- amorphous S70Ta20Y10 oxide: ML-r²SCAN+rVV10 (remark: a learned potential made the glass) mass density ρm 4.0 g/cm³